Estimated by a model fitted to DFT

rhombohedral Sb₂Te₃(0001) covered by orthorhombic TiGe₂(001) was studied in ML-predicted r2SCAN+rVV10 (remark: this method failed a lab check: work of separation), where its interfacial work of separation equals 0.72 J/m².
monoclinic Ni₃Sn₄(201̄) covered by cubic YZn(110) was studied in ML-predicted r2SCAN+rVV10, where its interfacial work of separation equals 2.54 J/m².
P63/mmc C(0001) on R-3m RbSmO2(10-14) was studied in ML-predicted r2SCAN+rVV10 (remark: this method failed a lab check: work of separation), where its interfacial work of separation equals 0.31 J/m².
P4/nmm HfSiS(001) on Pca21 ZrO2(100) was studied in ML-predicted r2SCAN+rVV10 (remark: this method failed a lab check: work of separation), where its interfacial work of separation equals 1.97 J/m².
Within ML-predicted r2SCAN+rVV10, I4/mcm CoSn2(101) on P4mm BaTiO3(100) (remark: this method failed a lab check: work of separation) is found to have an interfacial work of separation of 0.78 J/m².
Within ML-predicted r2SCAN+rVV10, Pmc21 InGaN2(010) [wurtzite (10-10)] on F-43m ZnS(100) is found to have an interfacial work of separation of 1.62 J/m².
Within ML-predicted r2SCAN+rVV10, Pnnm PtGe2(110) on Pm-3m YPd3(110) is found to have an interfacial work of separation of 3.09 J/m².
rhombohedral LiTaO₃(112̄0) covered by hexagonal TaB₂(0001) was studied in ML-predicted r2SCAN+rVV10 (remark: this method failed a lab check: work of separation), where its interfacial work of separation equals 2.46 J/m².